At the ML-r2SCAN level, TiIn$_{5}$Os (No. 123) shows a maximum ρλ over the transport axes of 19.6 ×10⁻¹⁶ Ω m².